Estimates, from a fitted model

ML-estimated dielectric constant ε_∞:
gallium indium phosphide Ga0.27In0.73P, 9.3
SnAg2GeS3Se, 8.0
NiF0.6Cl1.4, 3.34
SmSbO4 (P2_1/c), 3.92